ML-r2SCAN predicts that CePu3Fe8S16 (Pmn21) has a κph,min of 0.708 W/(m·K).

ML-r2SCAN predicts that cubic ZrCo4Sc (F-43m, cubic) (remark: probably metallic, and in good metals electrons carry most of the heat) has a κph,min of 1.02 W/(m·K).

ML-r²SCAN+rVV10 predicts that monoclinic Sr6Ta6Al6Sb3W2 (Cm, monoclinic) (remark: probably metallic, and in good metals electrons carry most of the heat) has a κph,min of 0.569 W/(m·K).

ML-r2SCAN predicts that orthorhombic Ca2TiO4 (Pbam, orthorhombic) has a κph,min of 1.85 W/(m·K).

ML-r2SCAN predicts that trigonal Ti3Sc8Pt (P3m1, trigonal) (remark: probably metallic, and in good metals electrons carry most of the heat) has a κph,min of 0.761 W/(m·K).

ML-r2SCAN gives tetragonal CuAg5SeO2 (P-4m2, tetragonal) (remark: probably metallic, and in good metals electrons carry most of the heat) a κph,min of 0.524 W/(m·K).

ML-r2SCAN predicts that tetragonal RhAg5 (I4/mcm, tetragonal) (remark: probably metallic, and in good metals electrons carry most of the heat) has a κph,min of 0.656 W/(m·K).

ML-r2SCAN gives monoclinic Cu2ZnSrSe3S (Cm, monoclinic) (remark: probably metallic, and in good metals electrons carry most of the heat) a κph,min of 0.561 W/(m·K).

ML-r2SCAN predicts that orthorhombic CdMg3O4 (Cmmm, orthorhombic) has a κph,min of 1.96 W/(m·K).

ML-r2SCAN predicts that monoclinic Ca5Pd6Sn (P2_1/m, monoclinic) (remark: probably metallic, and in good metals electrons carry most of the heat) has a κph,min of 0.547 W/(m·K).

ML-r2SCAN predicts that tetragonal Sr4Mg2GaSiGe2Pd16 (P4/mmm, tetragonal) (remark: probably metallic, and in good metals electrons carry most of the heat) has a κph,min of 0.678 W/(m·K).

ML-r2SCAN gives monoclinic La5Tb2Mg3Cu5S15 (P2_1/c, monoclinic) a κph,min of 0.809 W/(m·K).

ML-r²SCAN+U predicts that cubic NiCu3Co4O12 (Im-3, cubic) (remark: probably metallic, and in good metals electrons carry most of the heat) has a κph,min of 2.16 W/(m·K).

ML-r2SCAN gives tetragonal GdIrSi3 (I4mm, tetragonal) (remark: probably metallic, and in good metals electrons carry most of the heat) a κph,min of 0.90 W/(m·K).

ML-r2SCAN predicts that hexagonal HoMgAg (P-62m, hexagonal) (remark: probably metallic, and in good metals electrons carry most of the heat) has a κph,min of 0.469 W/(m·K).

ML-r2SCAN predicts that tetragonal Tb2PdAg (P4/mmm, tetragonal) (remark: probably metallic, and in good metals electrons carry most of the heat) has a κph,min of 0.474 W/(m·K).

ML-r²SCAN+rVV10 predicts that orthorhombic La3BSe6 (Cmc2_1, orthorhombic) has a κph,min of 0.468 W/(m·K).

ML-r2SCAN predicts that trigonal CaBiRuO6 (P312, trigonal) has a κph,min of 1.03 W/(m·K).

ML-r2SCAN gives tetragonal HfTiZn (P4/nmm, tetragonal) (remark: probably metallic, and in good metals electrons carry most of the heat) a κph,min of 0.781 W/(m·K).

ML-r2SCAN predicts that orthorhombic Sc6W5Ag (Immm, orthorhombic) (remark: probably metallic, and in good metals electrons carry most of the heat) has a κph,min of 0.713 W/(m·K).

ML-r²SCAN+U gives Sr2MnTiO5 (P21) a κph,min of 1.14 W/(m·K).

ML-r2SCAN gives trigonal Ca2Si3NiAg3Pt (P3m1, trigonal) (remark: probably metallic, and in good metals electrons carry most of the heat) a κph,min of 0.714 W/(m·K).

ML-r2SCAN gives orthorhombic Sc3TiAl3 (Imm2, orthorhombic) (remark: probably metallic, and in good metals electrons carry most of the heat) a κph,min of 1.15 W/(m·K).

ML-r2SCAN gives Sc16Al7SiN7O (P3m1) (remark: probably metallic, and in good metals electrons carry most of the heat) a κph,min of 1.58 W/(m·K).